Estimates, from a fitted model

At room temperature the ML-estimated hardness of Pr2C2O7 (Fd-3m) is approximately 8 GPa.